ML estimates for possibly hypothetical materials (not simulated directly):

Within ML-r2SCAN, tetragonal CsMnGe2 (P4/nmm, tetragonal) is found to have a shear modulus of 13.8 GPa.
A cobalt substitutional on cadmium (Co_Cd) in monoclinic Mg2CdSe3 (Cc, monoclinic) was studied in ML-r2SCAN+rVV10 with HSE06 band edges (remark: further charges may be stable), where its transition level above valence band (0/-1) equals 2.94 eV.
Within ML-r2SCAN+rVV10, monoclinic Y6SnGe2S3 (C2/m, monoclinic) is found to have a bulk modulus of 75 GPa.
Within an ML model of a dielectric-dependent hybrid with spin–orbit coupling, BaTiO3/Sr0.5Pb0.5TiO3 on KTa0.25Sb0.75O3(001) (remark: this method failed a lab check) is found to have an electron barrier from the first layer into the second of 0.20 eV.
Na3LiNd3YO8 (R-3m) was studied in ML-r2SCAN, where its bulk modulus equals 83 GPa.
Within ML-r2SCAN+rVV10, monoclinic KIn6Cu9Ge6Ir9 (P2, monoclinic) is found to have a bulk modulus of 111 GPa.
Within ML-HSE06, AgAsF6 (Ia-3) is found to have an electronic permittivity of 2.11.
Within ML-r2SCAN+rVV10, rhombohedral BaIn2Te4 (R-3, rhombohedral) (calculated at 300 K) is found to have an isotopically pure lattice thermal conductivity of 0.62 W/(m K).